Rough figures, taken from calculations and perturbed at random.

According to approximate DFT (r2SCAN), the band line-up shift (Si$_{0.5}$Ge$_{0.5}$ minus Ge) for Pb substituting for Ge or Si at the interface between Si$_{0.5}$Ge$_{0.5}$ and the Ge(001) substrate (0.78×10¹⁴ cm⁻²) (remark: the alloy is an ordered stand-in) equals about 0.00 eV.
What does approximate DFT (r2SCAN) give for the E$_b$(sol–vac) (attraction positive) of W-vacancy-assisted migration of W-site Cu in bcc W (#229)? 0.23 eV.
For a pair made of Ga-site Be and a vacant N site in α-GaN, we find the approximate hybrid DFT (HSE06) E$_b$ (energy released on pairing) for $\mathrm{Be_{Ga}}^{-1}$ + $\mathrm{Va_{N}}^{+1}$ → ($\mathrm{Be_{Ga}}$–$\mathrm{Va_{N}}$)$^{0}$ to be 1.27 eV.
Our approximate hybrid DFT (HSE06) estimate of the (+1/0) donor level above the valence band for a pair made of La-site Hf and La-site Y in hexagonal La$_2$O$_3$ (#164) is about 4.79 eV.
The diffusion activation energy Q obtained with approximate DFT (r2SCAN) for vanadium migration by the vacancy mechanism in Rh (Fm-3m, fcc, on Rh's site, paired with a vacancy of Rh) is 3.4 eV.
Approximate DFT (r2SCAN) | O_As or O_P at the In$_{0.5}$Ga$_{0.5}$P/GaAs(001) interface (1.56×10¹⁴ cm⁻²) | solute energy within In$_{0.5}$Ga$_{0.5}$P referenced to that within GaAs | about -0.6 eV
At the approximate hybrid DFT (HSE06) level, the E(Ga site, bulk GaAs) − E(main interface site) for Mn_Al or Mn_Ga at the Al$_{0.5}$Ga$_{0.5}$As/GaAs(001) interface (1.56×10¹⁴ cm⁻²) is about 0.0 eV.
Evaluating the metastable (+1/0) donor level above the valence band for a pair made of O-site N and Hf-site Sr in monoclinic HfO$_2$ (remark: N_O–Sr_Hf(0) has rearranged away from the named sites; the host may rearrange around N_O–Sr_Hf(0)) with approximate hybrid DFT (HSE06) gives 1.17 eV.
For the Φ$_{Bn}$ of a film of YSi on Si(110), with In segregation (remark: this method failed its lab check), approximate r2SCAN with HSE06 band edges yields about 0.90 eV.
With approximate r2SCAN+rVV10, the separation work for B35 CoSn(0001) on top of tetragonal WSi$_2$(110) is about 4.83 J/m^2.
Property: barrier height for electrons going from GaSe to HgI$_2$; system: HgI2 on GaSe; approximate r2SCAN+rVV10 with HSE06 band edges value: about -1.02 eV.
When a pair made of Zr-site La and Zr-site Ta in monoclinic ZrO$_2$ (remark: the host may rearrange around La_Zr–Ta_Zr(+2)) is treated with approximate PBE0, the (+2/+1) double donor level above the valence band is 0.5 eV.
Property: acceptor ionization energy (0/−1); system: a pair made of Ga-site Fe and a vacant N site in wurtzite GaN; approximate DFT (r2SCAN) value: 1.72 eV.
If approximate hybrid DFT (HSE06) is used for Zr migration by the interstitial mechanism in Y2O3 (Ia-3, bixbyite, charge +4) (remark: r2SCAN's barrier changed by -0.51 eV from the smaller supercell to the larger, so it may not be converged in the cell's size; In r2SCAN a form with the displaced host atom further from the guest, or the host further rearranged, lies up to 0.5 eV below the lowest compact form), the resulting barrier to long-range migration in three dimensions is about 1.37 eV.
Question: For Al_i in the a-Ti$_{0.50}$Si$_{0.50}$ layer of a contact to Si (site 1, coordination 2 Ti + 6 Si, wide sample #3), what is the impurity segregation energy from the bulk in approximate r2SCAN (VASP, unrelaxed)? Answer: 0.46 eV.
For the Φ$_{Bp}$ of ScGa on AlGaAs2(110) (remark: this method failed its lab check), approximate r2SCAN with HSE06 band edges yields about 0.90 eV.
Next is a pair made of Si-site B and a vacant Ge site in zinc blende SiGe (ordered alloy structure) (remark: B_Si–v_Ge(-1) can rearrange into a lower defect), where approximate DFT (r2SCAN) puts the lowest energy found at a separation of 4.6 Å relative to the nearest-neighbor pair (charge state -1) at 0.42 eV.
Note on migration of the W interstitial in corundum Al$_2$O$_3$ (#167, 2+ charge state, unpaired electrons: 2) (remark: 1 of the search's elastic bands or relaxations gave no result, which could hide a lower path): barrier to migration in the [0 0 1] direction with approximate hybrid DFT (HSE06) is 4.0 eV.
